Estimated by a model fitted to DFT

With ML-estimated HSE06, we obtain for a Ni atom at an interstitial site beside interstitial F in quartz-type GeO2 a binding energy (Fermi level at the host's own trapped hole's level) of -0.39 eV.
Calculations on the Si-on-N substitution with S occupying one N site as its nearest neighbour in wurtzite AlN [P63mc] with estimated HSE06 yield a binding energy (positive if they attract) (S_N(0) + Si_N(-1) → S_N–Si_N(-1)) of 0.26 eV.